Learned estimates of DFT results for known or invented materials (not simulated directly):

CuSc₆S₈ (Fm3̄m, cubic) was studied in ML-r2SCAN meta-GGA, where its reflectance (650 nm) equals 14.8 %.